Surrogate-model predictions

Formula	Symmetry	System	Functional	Remark	Result
monoclinic HfO2	-	1NN complex of In occupying one Hf site with Cd substituting for Hf	ML-estimated HSE06	-	complex binding energy with E_F at the conduction band's bottom -0.32 eV
monoclinic ZrO2	P21/c	F interstitial as a nearest neighbour of In at a site normally held by Zr	ML-HSE06	-	binding energy when E_F lies at the host's own trapped hole's level 0.88 eV
La2O3	P-3m1	I migration by the vacancy mechanism, hexagonal, on O's site, paired with a vacancy of O, charge +1	ML-estimated r2SCAN	-	rate-limiting migration barrier 2.9 eV
4H-SiC	P63mc	Al_Si-K_i complex	surrogate HSE06	-	energy gain upon Al_Si(-1) + K_i(+1) → Al_Si–K_i(0) 0.66 eV
Sc2O3	-	vacancy-mediated Ca_Sc (V_Sc partner) [-4], bixbyite	surrogate HSE06	-	energy barrier for diffusion (excluding formation) 2.48 eV
GaAs	-	diffusing Y interstitials [+1], zinc-blende	estimated r2SCAN	-	long-range migration barrier 1.43 eV
rock-salt MgO	-	tin in place of one magnesium atom next to interstitial chromium	ML-estimated HSE06	shallow levels aren't counted	ε(0/-1) above the valence band maximum 6.18 eV
HfSiO4	I41/amd	migration of interstitial cobalt, zircon-type, charge +3	ML-estimated r2SCAN	-	diffusion barrier 1.05 eV
α-quartz SiO2	P3221	Fe_Si-Fe_Si complex	estimated HSE06	shallow levels aren't counted	energy of the 0/-1 transition above the valence band top 2.39 eV
orthorhombic YF3	-	+2 state of Cu(i)	estimated HSE06	-	rate-limiting migration barrier 1.59 eV
HfZrO4	Pc	single Ca atom replacing Zr with Mg occupying one Hf site as its nearest neighbour, an ordered alloy	ML-estimated HSE06	-	binding energy of the complex formed via Ca_Zr(0) + Mg_Hf(-1) → Ca_Zr–Mg_Hf(-1) 1.07 eV
bixbyite In2O3	Ia-3	C on In's site next to Se on O's site	surrogate HSE06	-	pair binding energy (C_In(+1) + Se_O(+2) → C_In–Se_O(+3)) 1.45 eV
wurtzite GaN	P63mc	Mg_Ga-Na_Ga pair	ML-estimated HSE06	-	reaction energy gain for Mg_Ga(-1) + Na_Ga(0) → Mg_Ga–Na_Ga(-1) 0.25 eV
α-quartz GeO2	-	Mg substituting for Ge as a nearest neighbour of Hf at a site normally held by Ge	ML-estimated HSE06	-	charge-neutral pair binding energy 0.96 eV
antiferrodistortive SrTiO3	-	La substituting for Sr with Te at a site normally held by O as its nearest neighbour	ML-estimated HSE06	shallow levels aren't counted	ε(+5/+3) − E_V 0.96 eV
MoS2	P63/mmc	Cl interstitial, q = -1, bulk 2H	ML-predicted r2SCAN	-	activation energy for migration 0.83 eV